Surrogate-model predictions

Formula  Functional  Remark  Work of separation [J m-2]
MoO2(100) (P2_1/c)/AgBr(110) (Fm-3m) interface  estimated r²SCAN+rVV10  this method failed a lab check: work of separation  0.74
ScAl3(111) (Pm-3m)/AcH2(111) (Fm-3m) interface  estimated r²SCAN+rVV10  -  1.43
Fm-3m Cs2PbCl6(100) on Fm-3m CaTe(100)  estimated r²SCAN+rVV10  -  0.15
CdCl2(0001) (R-3m)/Au2O3(010) (Fdd2) interface  estimated r²SCAN+rVV10  -  0.73
Cr2AlC(0001) (P6_3/mmc)/Pd(111) (Fm-3m) interface  estimated r²SCAN+rVV10  -  5.99
R-3m Bi(0001) on Fm-3m Rb2Te(111)  estimated r²SCAN+rVV10  this method failed a lab check: work of separation  0.19
Nb2AlC(0001) (P6_3/mmc)/LaVO4(010) (P2_1/c) interface  estimated r²SCAN+rVV10  this method failed a lab check: work of separation  2.1
Ccce AuSn4(010) on P42/mnm MgTa2O6(100)  estimated r²SCAN+rVV10  this method failed a lab check: work of separation  0.41